A fitted model's guesses for known or invented materials (not calculations)

ML-DFT (r2SCAN) run on Y2RhPtGa4 (Amm2, no. 38) finished: bulk over shear modulus = 2.36
ML-DFT (r2SCAN) run on Ti2Pt3Au (P4mm, no. 99) finished: bulk over shear modulus = 3.07
ML-r²SCAN+rVV10 run on Sr2SnGeIr2 (P42/nmc, no. 137) finished: bulk over shear modulus = 1.60
ML-DFT (r2SCAN) run on Sc2CuGa3 (Pmm2, no. 25) finished: bulk over shear modulus = 1.50